Calculated results with some random noise added

formula  symmetry  system  method  remark  result
c-In₂O₃  -  N_O-Al_In complex  approximate DFT-HSE06  the host may rearrange around Al_In–N_O(+5); Al_In–N_O(+5) may not be converged; N_O(+5) may not be converged  binding energy (positive if they attract) (Fermi level at the host's own trapped hole's level) 0.78 eV
alpha-Al₂O₃  -  Zn_Al-N_O complex  approximate DFT-HSE06  N_O–Zn_Al(+4) may not be converged  binding energy (positive if they attract) (N_O(+3) + Zn_Al(+1) → N_O–Zn_Al(+4)) 1.36 eV
c-BN  -  S_N-C_N complex  approximate DFT-HSE06  -  binding energy (positive if they attract) (Fermi level at mid-gap) 0.79 eV
GaAs  -  Si_Ga-Si_As complex  approximate DFT-HSE06  -  binding energy (positive if they attract) (Si_As(-1) + Si_Ga(+1) → Si_As–Si_Ga(0)) 0.46 eV
hafnon (HfSiO₄)  -  N_O-B_Si complex  approximate DFT-HSE06  B_Si–N_O(+1) has rearranged away from the named sites  binding energy (positive if they attract) (B_Si(0) + N_O(+1) → B_Si–N_O(+1)) 2.96 eV
wurtzite GaN  P63mc  C on Ga's site next to C on Ga's site  approximate DFT-HSE06  -  binding energy (positive if they attract) (Fermi level at mid-gap) 0.87 eV
β-Ga2O3  C2/m  Ti on Ga's site next to Zr on Ga's site  approximate DFT-HSE06  -  binding energy (positive if they attract) (Ti_Ga(0) + Zr_Ga(+1) → Ti_Ga–Zr_Ga(+1)) -0.1 eV
Ge  -  Sn_Ge-P_Ge complex  approximate DFT-HSE06  -  binding energy (positive if they attract) (P_Ge(+1) + Sn_Ge(0) → P_Ge–Sn_Ge(+1)) 0.27 eV
monoclinic HfO₂  -  Liᵢ-Y_Hf complex  approximate DFT-HSE06  -  binding energy (positive if they attract) (Y_Hf(0) + Li_i(+1) → Y_Hf–Li_i(+1)) 0.25 eV
InGaZnO4  P2/m  Al on Zn's site next to a vacancy of Zn, an ordered alloy  approximate DFT-HSE06  -  binding energy (positive if they attract) (Fermi level at mid-gap) 0.54 eV
2H-MoS2  P63/mmc  Ti on Mo's site next to a vacancy of Mo  approximate DFT-HSE06  -  binding energy (positive if they attract) (between neutral defects) 1.5 eV
Si  -  Niᵢ-Se_Si complex  approximate DFT-HSE06  -  binding energy (positive if they attract) (Fermi level at the conduction band's bottom) 0.34 eV